Surrogate-model predictions for real and hypothetical materials

| crystal | space group | theory | shear modulus G [GPa] |
|---|---|---|---|
| Ho6Sc2CuPd4Au3 | R-3 | ML-r²SCAN+rVV10 | 24 |